# A fitted model's guesses

[ML-r²SCAN] amorphous GaAsSe (atomic ratio Ga:As:Se = 27:12:61) (remark: a learned potential made the glass): static k value = 11.7
[ML-r²SCAN] amorphous Zr–Si–Ti–O (21.7 at.% Zr, 8.3 at.% Si, 3.3 at.% Ti and 66.7 at.% O) (remark: a learned potential made the glass): static k value = 16.9